# Estimates from a network trained on simulations for materials that may not exist

Calculations on BeSe (110) deposited on BaSiO₃ (001) with ML-r2SCAN+rVV10 with HSE06 band edges yield a valence band offset Ev(BeSe) − Ev(BaSiO₃) of 2.4 eV.
Calculations on Bi2 Co1 F12 [P1̄] with ML-r2SCAN and r2SCAN+rVV10 yield a static dielectric constant κ of 6.1.
Calculations on ScBe3P3 [R-3] with ML-DFT-r2SCAN yield an effective hole mass of 0.32 mₑ.
Calculations on the (10-10) surface of BaMn2 [P6/mmm] with ML-DFT-r2SCAN yield a work function of 2.3 eV.
Calculations on Mg3B4O [R3m] with ML-DFT-r2SCAN yield a formation energy per atom of -0.8 eV/atom.
Calculations on hexagonal GaN (112̄0) covered by Ti₂GaC (0001) with ML-r2SCAN+rVV10 (remark: this method failed a lab check) yield a work of separation W_sep of 4.0 J m-2.
With ML-DFT-HSE06, we obtain for Al3 Na1 O9 Sr4 [Ama2] a predicted band-gap energy of 5.5 eV.
Calculations on a Mn2 O7 V2(010) slab [C2/m] (from the bulk band edges) with ML-r2SCAN+U yield a valence band maximum below the vacuum level of 5.8 eV.
With ML-DFT-HSE06, we obtain for Ge2 Ni3 Rh3 Si4 Zr3 [R3̄m] a predicted band-gap energy of 0.0 eV.
With ML-r2SCAN+U, we obtain for Fe2 La2 O7 Sr1 [Pmma] (300 K) a kL (no isotope scattering) of 3.0 W m⁻¹ K⁻¹.
With ML-r2SCAN+rVV10 with HSE06 band edges, we obtain for Pm-3m LaCd(110) on I4/mmm Ca4As2O(101), fit 3 (remark: this method failed a lab check) a Schottky barrier to the conduction band of 0.3 eV.
Calculations on C₂H₄N₂O₂ [P2₁/c] with ML-r2SCAN+rVV10 yield a formation energy per atom of -0.4 eV/atom.
Calculations on Sr4Ge5Si2 [P2/m] with ML-DFT-r2SCAN yield an electrical resistivity at 300 K of 64 uOhm cm.
Calculations on GeAsSe (001) covered by rhombohedral MoS₂ (0001) with ML-r2SCAN+rVV10 (remark: this method failed a lab check) yield a work of separation W_sep of 0.3 J m-2.
With ML-BEEF-vdW, on RPBE's structures, we obtain for a Nb4 Ni1 S8(101̄0) slab [P6₃/mmc] a ΔE_CO* (BEEF-vdW) of -1.5 eV.
Calculations on La5Ni2Zn3 [Imm2] with ML-DFT-r2SCAN yield a ħω_p (r²SCAN) of 2.4 eV.
With ML-r2SCAN+rVV10, we obtain for melt-quenched amorphous Ta₂O₅–Bi₂O₃ (54 mol% Ta₂O₅, 46 mol% Bi₂O₃) (remark: a learned potential made the glass) a formation energy per atom (E_form) of -2.4 eV/atom.
Calculations on HgTiWO6 [P-31c] with ML-DFT-HSE06 yield a clamped-ion dielectric permittivity ε(∞) of 5.2.
Calculations on O1 Os1 Zr3 [Cmcm] with ML-DFT-r2SCAN yield a ħω_p (r²SCAN) of 2.9 eV.
With ML-r2SCAN+rVV10 with HSE06 band edges, we obtain for the Ti (0001)/MoO₃ (100) interface a Schottky barrier to the conduction band of 0.5 eV.
Calculations on BaMg2P2 [I4/mmm] with ML-DFT-r2SCAN yield a r2SCAN high-frequency relative permittivity of 7.7.
Calculations on As2 Be2 S10 Se3 Zn6 [P6̄] with ML-DFT-r2SCAN yield an isotope-pure κph at T = 300 K, averaged over directions (BTE, r2SCAN) of 6 W m⁻¹ K⁻¹.
Calculations on S in Al at 550 K with ML-DFT-r2SCAN yield a free energy of solute segregation to grain boundaries of -1.1 eV.
Calculations on La9CrO12(BO3)2 [P1] with ML-r2SCAN+U (remark: without LO-TO splitting) yield an ω_max(Γ) of 1202 cm^-1.